Machine-learning estimates, not calculations

Task: estimate the surrogate hybrid DFT (HSE06) result for Na on Hf's site next to Y on Hf's site in HfO2 (Pca21).
Answer: binding energy (positive if they attract) (Na_Hf(+1) + Y_Hf(-1) → Na_Hf–Y_Hf(0)) 0.65 eV